Learned estimates of DFT results for possibly hypothetical materials (not first-principles results).

According to ML-r2SCAN meta-GGA, PdZnPt4 (I4/mcm) has a ρ of 18 g/cm^3. At the ML-optB86b-vdW level, cubic perfluoromethane (CF4) (#217) shows a ρ of 2.0 g/cm^3.